We used a machine-learned model to estimate what the named method would give for every value below; these are not calculations or measurements. Some random noise has been added.

The estimated r2SCAN segregation energy (final minus initial energy as the dopant leaves the semiconductor interior for the best interface site) for the CuS2/Si(110) heterointerface hosting a single Cl interstitial (remark: an idealized interface) is about -3.7 eV.
The entry for SiGe, ordered as zinc blende (the real alloy is random) with an extra Ag atom between lattice sites sitting right next to an interstitial Al atom records the estimated HSE06 binding energy (drop in energy from two distant neutral defects to one neutral pair) as about 0.84 eV.
With estimated r2SCAN, the interfacial segregation energy (energy at the preferred interface site, taking the semiconductor interior as zero) for an extra Sc atom between lattice sites where TiAl2 (relaxed from COD 1528043) meets Si(110) (remark: an idealized interface) is -2.6 eV.
For a defect pair in silicon with an interstitial Ru atom next to substitutional Ru (remark: all defects neutral), the pairwise binding energy at the estimated HSE06 level of theory is 1.6 eV.
The value we adopt for the estimated HSE06 pair binding energy (neutral charge states, negative if unbound) of a single Ba atom replacing Ge and substitutional Br in adjacent positions in the germanium lattice is 3.3 eV.
With exchange and correlation described by estimated r2SCAN, the bulk-to-interface transfer energy (dopant energy at the best interface site minus that in the semiconductor) for a single Nb interstitial at the Si(111) face beneath a layer of Mg (hcp) (remark: an idealized interface) is -0.68 eV.
Entry for the interface between Pt(111) and B-ended TiB2(0001) (aluminium diboride structure) containing Mg at an areal density of 12.6 nm^-2 (remark: not checked against measurements): estimated r2SCAN relaxed film-substrate work of separation = about 3.8 J/m².
For reference, the estimated HSE06 pair dissociation energy (energy needed to split the neutral pair into isolated neutral defects) for substitutional F in the first coordination shell of interstitial Cr in germanium is 2.2 eV.
Property: defect-pair binding energy (all species neutral, positive for attraction); system: the first-neighbour pair formed by a single O atom replacing N and Li on the B sublattice in bulk hexagonal BN; estimated HSE06 value: 6.0 eV.
Checked the estimated r2SCAN+rVV10 relaxed separation work for Fe(110) on BaO-ended cubic perovskite-type BaSnO3(001) with 0.72 ML of S where the two meet (remark: this method failed a lab check: a work of adhesion's change between two substrates) and got 0.4 J/m².
Modelling an interface holding a sheet density of 2.7e14 H atoms per cm² between Pt(111) and YF3(010) (β-YF3 structure) (remark: not checked against measurements) with estimated r2SCAN, one finds that the relaxed separation work is 0.3 J/m².
For the Co(0001)/Al-ended 211 MAX-type V2AlC(0001) interface with Cl at a coverage of 0.78 ML (remark: this method has passed no lab check, and failed one on pairs that react), we find the estimated r2SCAN+rVV10 work of adhesion (energy per area to part the interface into relaxed surfaces, leaving the impurity where the energy is lower) to be about 1.5 J/m².
